Machine-learning estimates, not calculations

crystal	system	functional	migration barrier [eV]
3C-silicon carbide	diffusion of the Bi(Si)-V(Si) complex, singly positive	estimated HSE06	6.99
zinc-blende gallium antimonide	diffusion of interstitial Ru, net charge 0	ML-predicted r2SCAN	0.73